Estimates, from a fitted model

# ML-estimated volume per atom V₀ [Å^3]; ML-estimated Debye temperature [K]
cesium tetrafluoroaurate, 20 138
As1 Br2 Cd2 O3, 20 199
Lu1 Na1 Se2, 25 240
CuH4C3N2F3, 10.4 280
Ba3 H3 O6 Yb1 (P6_3, hexagonal), 14.6 292
Ca1 H2 O4 Se2, 13.4 299
As4 K3 Mo4 O22, 14.7 329
Al2 Ge2 Hf3, 18.0 342